Surrogate-model predictions

Compound  Space group  Case  Theory  Remark  Result
monoclinic ZrO2  -  W_Zr substitutional defect next to interstitial Cl  estimated HSE06  shallow levels aren't counted  position of the -1/-2 level above the VBM 4.82 eV
beta-Ga2O3  C2/m  Co atom at an interstitial site paired with an extra, interstitial Ga atom  estimated HSE06  shallow levels aren't counted  transition level for +5/+4 relative to the VBM 1.87 eV
hafnon, HfSiO4  -  Ta_Si-V_Hf pair  estimated HSE06  -  binding energy for all-neutral constituents 5.16 eV
silicon  -  C_i-Cu_i pair  estimated HSE06  -  binding energy (positive if they attract) (C_i(0) + Cu_i(+1) → C_i–Cu_i(+1)) 0.81 eV
TiC  Fm-3m  C-site Ga with an adjacent C vacancy, rock-salt  ML-estimated r2SCAN  -  migration barrier 4.88 eV
quartz-type GeO2  -  nearest-neighbor pair of substitutional W on the Ge sublattice and Si substituting for Ge  ML-predicted HSE06  -  binding energy (positive if they attract) (Si_Ge(0) + W_Ge(+2) → Si_Ge–W_Ge(+2)) 0.07 eV
monoclinic HfO2  P21/c  complex of Cd in place of one Hf atom and Ti in place of one Hf atom  ML-estimated HSE06  shallow levels aren't counted  -2/-3 ionization level above the VBM 4.31 eV
cubic Sc2O3  -  nearest-neighbor pair of Sb at a Sc site and substitutional Ga on the Sc sublattice  surrogate HSE06  shallow levels aren't counted  thermodynamic charge transition level (-2/-4) from the valence band 5.62 eV
wurtzite AlN  -  silicon at a nitrogen site next to zinc at an aluminum site  surrogate HSE06  shallow levels aren't counted  +3/+2 level, VBM-referenced 1.01 eV
diamond  -  substitutional Pd on the C sublattice diffusing with a C vacancy in the +2 charge state  ML-predicted r2SCAN  -  migration enthalpy 8.54 eV
zinc-blende GaSb  -  Ta_int [+2]  ML-estimated r2SCAN  -  migration barrier 1.52 eV
rhombohedral LaAlO3  -  Ga on La's site next to Sb on Al's site  ML-estimated HSE06  -  binding energy with the Fermi level at mid-gap 0.4 eV
4H-SiC  -  interstitial F paired with an interstitial Mn atom at nearest-neighbour distance  ML-estimated HSE06  -  binding energy of the pair in charge state +2 1.43 eV
hexagonal La2O3  P-3m1  O_i interstitial beside a W_La substitution  ML-predicted HSE06  -  binding energy, neutral complex from neutral partners 3.8 eV
InGaZnO4  P2/m  Mg replacing a Zn atom paired with an extra, interstitial Cr atom, an ordered alloy  ML-HSE06  -  E_B (neutral) 0.09 eV
Al2O3  C2/m  migration of interstitial carbon, θ-phase, charge 0  ML-HSE06  -  migration enthalpy 1.56 eV